Please note that all values here are machine-learned estimates of the indicated method's results, not actual calculations or measurements. Some random noise has been added.

The interstitial trapping energy that estimated HSE06 assigns to the O_i defect held at the vacancy-centred Zn2V cluster in silicon (remark: all defects neutral) is 2.44 eV.
The estimated HSE06 value of the pair binding strength (energy by which the neutral pair lies below its separate neutral constituents) for a single W interstitial in the first coordination shell of the Co-on-Si substitution in zircon, ZrSiO4 is 6.9 eV.
Estimated r2SCAN predicts the bulk-to-interface segregation energy for the amorphous ScTaO4/Si(001) heterointerface hosting Fe at an interstitial site (remark: an idealized interface; a learned potential made the glass) to be about -0.4 eV.
Estimated r2SCAN+rVV10 puts the impurity-modified work of separation for the Ag(111)/InTaO4(010) (wolframite structure) interface after the addition of 11.4 S atoms per square nanometre (remark: this method failed a lab check: a work of adhesion's change between two substrates) at about 0.4 J/m2.
At the estimated r2SCAN level, the best-site segregation energy for interstitial Na at the interface of LaRh2 on Ge(110) (remark: an idealized interface) is -1.4 eV.
With exchange and correlation described by estimated HSE06, the pair dissociation energy (energy needed to split the neutral pair into isolated neutral defects) for one Li atom in an interstitial position adjacent to substitutional C on the Zn site in zinc-blende ZnSe is about 1.5 eV.
The estimated HSE06 value of the association energy (energy released on pairing, with all species neutral) for a complex of a vacant As site and an extra Hf atom between lattice sites at nearest-neighbour separation in zinc-blende GaAs is 2.39 eV.
For a system consisting of the NbGe2/Si(110) interface with Te occupying one Si site (remark: an idealized interface), the estimated r2SCAN dopant segregation energy is -2.3 eV.
The estimated r2SCAN result for the bulk-to-interface segregation energy of a substitutional Mg atom at an interface site in the Ir2Si/Si(110) stack (remark: an idealized interface) is -3.1 eV.
This section concerns a film of Nb(110) on MoO2(010) (tugarinovite structure) with Ti at 4.3 atoms per nm² at the interface (remark: not checked against measurements), whose relaxed adhesion energy (work per area to split the interface, minimized over which surface keeps the impurity) in estimated r2SCAN is 3.6 J/m2.
Density functional theory with estimated HSE06 puts the neutral binding energy (referenced to the two isolated neutral defects, positive if pairing is favoured) for one O atom in an interstitial position adjacent to the C_i defect in SiGe, ordered as zinc blende (the real alloy is random) at about 0.42 eV.
Property: work of separation (relaxed, with the impurity staying on whichever surface gives the lower energy); system: an overlayer of Ni(001) on RuO2(110) (rutile structure) with Si at 3.8 atoms per nm² at the buried interface (remark: not checked against measurements); estimated r2SCAN value: 2.2 J/m2.
We consider the first-neighbour pair formed by Ca occupying one Sr site and Bi on the Sr sublattice in tetragonal SrTiO3 (remark: all defects neutral), for which the estimated HSE06 pairwise binding energy is 0.41 eV.
The short answer is that the estimated HSE06 neutral-state binding energy for the 1NN complex of a substitutional W atom with an interstitial C atom in silicon is 2.9 eV.
